* orthorhombic Zr5In5Ag5Hg2Pt3 [Cmmm]: ML-r2SCAN mean linear CTE at 300 K 13.1 ppm/K
* tetragonal Na3Sr2Pr3Sn9S17 [P-4m2]: ML-r2SCAN+rVV10 electron effective mass m* 0.31 mₑ
* hexagonal Dy2PbN [P6_3/mmc]: ML-r2SCAN, from the Fermi surface mean intraband plasma frequency 4.10 eV
* BaYScTe4 [P-1], (11-3) surface, from the bulk band edges: ML-r2SCAN+rVV10 VBM depth below vacuum 4.81 eV
* PtSi(011)/SrF2(111) interface: ML-r2SCAN+rVV10 (remark: this method failed a lab check) interface separation energy 0.65 J/m2
* tetragonal Ti3Rh2Pt [P4/mmm]: ML-r2SCAN shear modulus 71 GPa
* a-Ti0.7Hf0.3O2–Ge7Sn interface: ML-r2SCAN with hybrid band edges (remark: a learned potential made the glass; this method failed a lab check) conduction band lineup (Ti0.7Hf0.3O2 measured from Ge7Sn) 1.74 eV
* Ca3Zr3Cu2Ge6 [Imm2]: ML-r2SCAN predicted energy band gap 0.00 eV